Rough figures, taken from calculations and perturbed at random.

For Te_As at the In0.5Al0.5As/In0.5Ga0.5As(001) interface (1.44×10¹⁴ per cm²), the approximate r2SCAN meta-GGA solute energy measured from the principal interface site (substitutional for As, third In0.5Ga0.5As atomic plane) is about -0.01 eV.
[approximate HSE06 hybrid DFT] The energy change on moving the impurity from the main interface site to a substitutional site in the germanium interior for GaAs on Ge(001) with Sb incorporated on Ge sites at the interface (1.55×10¹⁴ per cm²) is about 0.03 eV.
Here the solute energy measured from the principal interface site (substitutional for Ga, third GaAs atomic plane) for Al- or Ga-site Zn at the Al0.25Ga0.75As-on-GaAs(001) interface (1.56×10¹⁴ per cm²) is given by approximate HSE06 hybrid DFT as about 0.0 eV.
Method: approximate r2SCAN meta-GGA; property: interstitial energy in the GaN interior with respect to the main interface site; structure: H as an interstitial at the interface of In0.25Ga0.75N on GaN(0001) (2.85×10¹⁴ per cm²); value: about 0.58 eV.
Note that the approximate r2SCAN meta-GGA energy change on moving the impurity from the main interface site to a substitutional site in the first germanium atomic layer for tin substituted for germanium or silicon at the interface of Ge grown on Si(001) (1.69×10¹⁴ per cm²) is 0.1 eV.
The approximate HSE06 hybrid DFT data give the energy for In-site substitution in the In0.5Al0.5As interior with respect to the main interfacial site for Sn_Al, Sn_Ga or Sn_In at the In0.5Al0.5As/In0.5Ga0.5As(001) interface (1.44×10¹⁴ per cm²) as 0.05 eV.
With the approximate r2SCAN meta-GGA functional, the impurity energy with respect to the principal interfacial site for Ge-site substitution in the fourth atomic plane of germanium for GaAs on Ge(110) with Mg incorporated on Ge sites at the interface (1.46×10¹⁴ per cm²) works out to about 0.37 eV.
Note on Se in place of Ge or Si at the interface of Si0.5Ge0.5 on Si(110) (1.19×10¹⁴ per cm²) (remark: the alloy is an ordered stand-in): energy for Ge-site substitution in the Si0.5Ge0.5 interior with respect to the main interfacial site with approximate HSE06 hybrid DFT is about -0.01 eV.
Applied to As substituting for Ge or Si at the Si/Si0.75Ge0.25(001) interface (1.66×10¹⁴ per cm²) (remark: the alloy is an ordered stand-in), approximate r2SCAN meta-GGA gives the energy change on moving the impurity from the main interface site to a substitutional site in the first silicon atomic layer as -0.01 eV.
This section concerns Al- or Ga-site Mn at the Al0.5Ga0.5As-on-GaAs(001) interface (1.56×10¹⁴ per cm²), whose energy for Ga-site substitution in the Al0.5Ga0.5As interior with respect to the main interfacial site in approximate HSE06 hybrid DFT is 0.04 eV.
With approximate r2SCAN meta-GGA, the energy change on moving the impurity from the main interface site to a substitutional site in the first silicon atomic layer for B in place of Ge or Si at the interface of Si0.75Ge0.25 on Si(001) (1.69×10¹⁴ per cm²) (remark: the alloy is an ordered stand-in) is 0.02 eV.
The table lists the approximate r2SCAN meta-GGA energy of an interstitial in bulk Ge relative to the main interface site for Cl_i at the Ge/Si(001) heterointerface (1.69×10¹⁴ per cm²) (remark: another sort of site lies lower) as about 0.9 eV.
Approximate r2SCAN meta-GGA | Se in place of Ge at the interface of GaAs on Ge(001) (1.55×10¹⁴ per cm²) | energy at the substitutional site in the third Ge atomic layer relative to the main interface site | 0.3 eV
